# Values estimated by a neural network for possibly hypothetical materials

When non-crystalline ZrO2-K2O (molar ratio 66.7:33.3) is calculated with ML-r2SCAN+rVV10 (remark: a learned potential made the glass), the mass density (ρ) is 4.12 g/cc. When amorphous Ti73La15Si12 oxide is calculated with ML-r2SCAN+rVV10 (remark: a learned potential made the glass), the mass density (ρ) is 4.20 g/cc.